Surrogate-model predictions

surrogate r²SCAN+rVV10 gives a BiFeO₃(112̄0) (R3c)/SrF₂(110) (Fm3̄m) stack a separation work of 1.02 J m-2.
surrogate r²SCAN+rVV10 gives a Ti₃SiC₂(0001) (P6₃/mmc)/Hf₂Si(101) (I4/mcm) stack a separation work of 3.69 J m-2.
surrogate r²SCAN+rVV10 predicts that Fd-3m Ti2C(100) on P6/mmm BaAg5(10-10) has a separation work of 2 J m-2.
surrogate r²SCAN+rVV10 gives a MoP(101̄0) (P6̄m2)/ZrNi₃(101̄0) (P6₃/mmc) stack a separation work of 4.07 J m-2.
surrogate r²SCAN+rVV10 predicts that Pm-3m LuMg(100) on I-43d Y2C3(100) has a separation work of 2.62 J m-2.
surrogate r²SCAN+rVV10 predicts that P-62m Pd2Si(10-10) on Pnma Nb2C(201) has a separation work of 3.56 J m-2.
surrogate r²SCAN+rVV10 predicts that P21 HfZrO4(001) [ferroelectric hafnia (100)] on I-42d SiO2(100) has a separation work of 2.49 J m-2.
surrogate r²SCAN+rVV10 predicts that an Au(100) (Fm3̄m)/Cs₂HgO₂(001) (I4/mmm) stack (remark: this method failed a lab check: work of separation) has a separation work of 0.43 J m-2.